Ti2Ir2BiP [Pm], P vacancy | ML-r2SCAN with HSE06 band edges (remark: further charges may be stable) | (-/0) defect level above the top of the valence band: 0.5 eV
AgPS [I-4, no. 82], (110) surface plane | ML-RPBE | RPBE-calculated hydrogen adsorption energy ΔE_H*: 0.2 eV